Q: What does ML-r²SCAN give for the Mn-Ni-Sn compound Mn2Ni3Sn2 (No. 12)?
A: The L* (CIELAB colour) is 76.

Q: What does ML-r²SCAN give for radium zirconium ruthenium oxide (Ra3ZrRu2O9) (No. 194)?
A: The L* (CIELAB colour) is 50.

Q: What does ML-r²SCAN give for the Y-Pt-In compound Y5Pt2In5 (No. 148)?
A: The L* (CIELAB colour) is 78.

Task: estimate the ML-r²SCAN result for Nb3Te4S2 (No. 12).
Answer: L* (CIELAB colour) 68

Q: What does ML-r²SCAN give for the Y-Zn-Al compound YZnAl (No. 62)?
A: The L* (CIELAB colour) is 75.

Q: What does ML-r²SCAN give for the Hf-Ti-Pt-Pd compound HfTiPtPd (No. 216)?
A: The L* (CIELAB colour) is 73.

Q: What does ML-r²SCAN give for the Mn-Zr-Ga compound Mn2ZrGa4 (No. 139)?
A: The L* (CIELAB colour) is 76.

Task: estimate the ML-r²SCAN result for the In-Ni-Pt-Rh compound In3NiPt8Rh6 (No. 225).
Answer: L* (CIELAB colour) 85

Task: estimate the ML-r²SCAN result for the Pr-Os-Co compound PrOs2Co2 (No. 70).
Answer: L* (CIELAB colour) 81

Task: estimate the ML-r²SCAN+rVV10 result for strontium scandium yttrium sulfide (Sr2ScYS4) (No. 10).
Answer: L* (CIELAB colour) 42

Task: estimate the ML-r²SCAN result for YPt4B (P6/mmm).
Answer: L* (CIELAB colour) 82

Task: estimate the ML-r²SCAN result for titanium manganese carbide (Ti2Mn2C3) (No. 12).
Answer: L* (CIELAB colour) 75

Task: estimate the ML-r²SCAN result for Sr4Ge3As3Pd2 (P-3m1).
Answer: L* (CIELAB colour) 69

Q: What does ML-r²SCAN give for La8Ga7Co7AsIr (No. 11)?
A: The L* (CIELAB colour) is 77.

Task: estimate the ML-r²SCAN result for Y3Mg3IrSnAg (No. 174).
Answer: L* (CIELAB colour) 80

Q: What does ML-r²SCAN give for the Li-Mg-Ga compound Li4MgGa2 (No. 166)?
A: The L* (CIELAB colour) is 74.

Q: What does ML-r²SCAN give for Rh4GaB (C2/c)?
A: The L* (CIELAB colour) is 82.

Q: What does ML-r²SCAN give for the Ba-In-Ga compound Ba5InGa2 (No. 140)?
A: The L* (CIELAB colour) is 75.

Task: estimate the ML-r²SCAN result for Zn3V2Al18 (Fd-3m).
Answer: L* (CIELAB colour) 86

Q: What does ML-r²SCAN give for Hf3Mg8Ga2Si7C4 (No. 98)?
A: The L* (CIELAB colour) is 75.

Task: estimate the ML-r²SCAN result for the Ca-Zn-In-Cu compound Ca6ZnIn18Cu3 (No. 71).
Answer: L* (CIELAB colour) 87

Task: estimate the ML-r²SCAN result for tantalum chromium indium germanide (Ta5Cr2In6Ge) (No. 191).
Answer: L* (CIELAB colour) 78

Q: What does ML-r²SCAN give for Ce2MnIn2Ga8Ni3 (No. 44)?
A: The L* (CIELAB colour) is 80.

Q: What does ML-r²SCAN give for Zr5P2Ge5 (No. 156)?
A: The L* (CIELAB colour) is 77.